Learned estimates of DFT results for known or invented materials (not first-principles results).

Ia-3d Y3Al5O12(110) on R-3m KPrO2(10-14) | ML-r2SCAN+rVV10 with HSE06 band edges (remark: 4f levels left out) | VBO (film − the substrate) -0.71 eV
monoclinic tantalum oxynitride (100)/rhombohedral sodium bifluoride (11$\bar{2}$0) heterostructure, fit 3 | ML-r2SCAN+rVV10 with HSE06 band edges | VBO (film − the substrate) 3.69 eV
orthorhombic lanthanum gallate (100)/rhombohedral magnesium titanate (10$\bar{1}$4) heterostructure | ML-r2SCAN+rVV10 with HSE06 band edges | VBO (film − the substrate) 0.33 eV
cubic germanium telluride (100)/hexagonal lead iodide (0001) [4H polytype] heterostructure | ML-r2SCAN+rVV10 with HSE06 band edges | VBO (film − the substrate) 2.35 eV